Estimated by a model fitted to DFT

| Formula | Space group | System | Theory | Remark | Result |
|---|---|---|---|---|---|
| 4H-SiC | - | Zn-H pair (Zn_C–H_i) | estimated HSE | shallow levels aren't counted | transition level above valence band (0/-1) 1.2 eV |
| cubic CaF2 | Fm-3m | Ti-W pair (Ti_Ca–W_Ca) | surrogate HSE | - | binding energy (positive if they attract) (Ti_Ca(+1) + W_Ca(+2) → Ti_Ca–W_Ca(+3)) -0.34 eV |
| wurtzite ZnO | P63mc | As-S pair (As_O–S_O) | estimated HSE | shallow levels aren't counted | transition level above valence band (+2/+1) 0.45 eV |
| hexagonal BeO | P63mc | Ta interstitial migration, wurtzite, charge state +5 | estimated HSE | - | migration barrier 3.55 eV |